Rough figures, taken from calculations and perturbed at random

approximate hybrid DFT (HSE06) gives P_Si-V_Zr in zircon-type ZrSiO4 (remark: the host may rearrange around P_Si–v_Zr(+2); a lower state of P_Si–v_Zr(+2) may be missing; P_Si–v_Zr can rearrange into a lower defect; the host may rearrange around v_Zr(+1); a lower state of v_Zr(+1) may be missing) a complex binding energy ((P_Si–V_Zr)^{2+} formed from P_Si^{+} + V_Zr^{+}, positive means attraction) of 0.51 eV. approximate hybrid DFT (HSE06) predicts that S on As's site next to Zn on Ga's site in CuAu-I ordered InGaAs2 (P-4m2) (an ordered alloy) has a complex binding energy (neutral defects, positive means attraction) of 1.17 eV. approximate hybrid DFT (HSE06) predicts that C_N-H_i in beta-Si3N4 has a trap level Et − Ev (0/2-) of 5.14 eV. approximate hybrid DFT (HSE06) gives Ge_Zr-Mg_Zr in baddeleyite (ZrO2) (remark: the host may rearrange around Ge_Zr–Mg_Zr(0)) a trap level Et − Ev (0/2-) of 1.45 eV. approximate hybrid DFT (HSE06) gives interstitial H next to interstitial H in Si2N2O (Cmc21) (remark: the host may rearrange around H_i–H_i(-2)) a trap level Et − Ev (0/2-) of 5.55 eV. approximate hybrid DFT (HSE06) predicts that Hf_Si-Zr_Si in alpha-quartz SiO2 has a trap level Et − Ev (+/0) of 0.55 eV. approximate hybrid DFT (HSE06) gives In_Ga-Mg_Ga in β-Ga2O3 (C2/m, No. 12) a complex binding energy ((In_Ga–Mg_Ga)^{0} formed from In_Ga^{0} + Mg_Ga^{0}, positive means attraction) of 0.06 eV. approximate hybrid DFT (HSE06) gives La_Hf-Cu_i in monoclinic HfO2 a trap level Et − Ev (0/2-) of 4.97 eV.